All values below are estimates from a machine-learned model of what the named method would give, not calculations or measurements. Some random noise has been added.

Q: What is the surrogate HSE06 hybrid DFT E_bind (positive = bound) for neutral pair from neutral constituents for a fluorine interstitial paired with a niobium interstitial in zincblende GeSi (atomically ordered alloy)? A: 1.4 eV.
Within the surrogate HSE06 hybrid DFT approximation, the complex binding energy (positive if bound) for neutral pair from neutral constituents for Y on Al's site next to interstitial Mo in wurtzite AlN (P63mc) takes the value 0.5 eV.
Modelling a cluster of one N and two Zn substituted next to a vacancy in Ge with surrogate HSE06 hybrid DFT, one finds that the total binding energy (fully separated minus clustered, neutral charge states throughout) is about 3.55 eV.
Property: work of separation after relaxation; system: Ca(111) on rock salt-structured TiN(110) with a sheet density of 6.9e14 H atoms per cm² where the two meet (remark: this method has passed no lab check, and failed one on pairs that react); surrogate r2SCAN+rVV10 value: about 2.89 J/m2.
Evaluating the interstitial detachment energy (cost of moving the added interstitial far from the cluster, all species neutral) for diamond-cubic germanium (Fd-3m) containing Pd at an interstitial site attached to a cluster of one N substituted next to a vacancy with surrogate HSE06 hybrid DFT gives about 3.2 eV.
Surrogate r2SCAN meta-GGA dopant segregation energy (best interface site relative to the semiconductor interior, negative if the interface is preferred) for an interstitial B atom at the junction of a-Zr0.6Tm0.4O1.54N0.17 and Si(001) (remark: an idealized interface; a learned potential made the glass): -8.5 eV.
In the case of a vacancy–Sn defect pair (Vac<sub>Si</sub>–Sn<sub>Ge</sub>) in zinc blende Si<sub>0.5</sub>Ge<sub>0.5</sub> (ordered alloy structure), the E<sub>bind</sub> (energy released on pairing) for neutral defects from surrogate HSE06 hybrid DFT is about 1.3 eV.
Surrogate HSE06 hybrid DFT | ML MoS2 with the V_Mo defect sitting right next to the Ta_Mo substitutional defect | pair binding strength (energy by which the neutral pair lies below its separate neutral constituents) | about 0.6 eV
For a single Sb atom replacing Si located at the SiGe(110)/Zr5Ge3 (Mn5Si3 type) boundary (remark: an idealized interface), the surrogate r2SCAN meta-GGA interfacial dopant segregation energy is -0.73 eV.
System: the complex formed by interstitial Cr and interstitial C in c-BN; functional: surrogate HSE06 hybrid DFT; pair binding energy (energy cost of separating the pair) for neutral pair from neutral constituents: 5.1 eV.
The surrogate r2SCAN meta-GGA functional places the relaxed separation energy per unit area for the Bi(0001)/Ta-terminated 211 MAX-structured Ta2AlC(0001) interface with an amount of Cr equivalent to 1.71 ML (remark: not checked against measurements) at 2.6 J/m2.
We report the surrogate HSE06 hybrid DFT pair binding energy for neutral pair from neutral constituents (isolated defects minus complex) for Cu at an interstitial site paired with a vanadium substitutional in silicon as 0.93 eV.
The surrogate HSE06 hybrid DFT data give the binding energy (positive if they attract) (between neutral defects) for the ($\mathrm{Mg_{Zn}}$ + $\mathrm{S_{Te}}$) complex in ZnTe (#216) as 0.7 eV.
The binding energy (neutral pair relative to its separate neutral parts, positive if bound) for the first-neighbour pair formed by an extra B atom on the monolayer and Cr at a site normally held by W in ML WS2, according to surrogate HSE06 hybrid DFT, is about 2.2 eV.
[surrogate HSE06 hybrid DFT] The complex binding energy for neutral pair from neutral constituents (energy cost of separating the pair) for the Al(Ce)–Cr(Ce) center in fluorite ceria is 1.4 eV.
